monoclinic SrSO4 (strontium sulfate) [P2_1/c, monoclinic] was studied in ML-DFT (r2SCAN), where its vibrational free energy (1000 K) equals -190 meV/atom.
tetragonal Li3SnGe2 [I4_1/a, tetragonal] was studied in ML-DFT (r2SCAN), where its mean interband ε2 from 800 to 2500 nm equals 19.
tetragonal CaSc4Zn5 [P4/mmm, tetragonal] was studied in ML-DFT (r2SCAN), where its elastic constant (C44) equals 60 GPa.
Within ML-hybrid DFT (HSE06), SrGa4O7 [P63/m] is found to have a reflectance below the gap of 0.09.
Within ML-DFT (r2SCAN), tetragonal InV2Al9 [I4_1/amd, tetragonal] is found to have a reflectance (650 nm) of 61 %.
triclinic RhNd3O6 [P-1, triclinic] was studied in ML-DFT (r2SCAN), where its elastic constant (C44) equals 56 GPa.
Within ML-DFT (r2SCAN), Mg2Au7 [Cmcm] is found to have a lowest plasmon of 12 eV.
Within ML-DFT (r2SCAN), tetragonal ScHfPd2 [P4/mmm, tetragonal] is found to have a rms Fermi velocity of 5.6 ×10⁵ m/s.
Within ML-r²SCAN shifted to the HSE06 gap, monoclinic Sn2HfF8 [C2/m, monoclinic] is found to have a refractive index at long wavelengths of 1.7.
rhombohedral Pd3Mn2S2 [R-3m, rhombohedral] was studied in ML-DFT (r2SCAN), where its interband ε2 (0.5 eV) equals 41.
B8H16N2O8Cr2 [P-1] was studied in ML-r²SCAN+rVV10 shifted to the HSE06 gap, where its birefringence at long wavelengths equals 0.09.
monoclinic Hf2Ta3C5 [C2/m, monoclinic] was studied in ML-DFT (r2SCAN), where its elastic constant (C13) equals 164 GPa.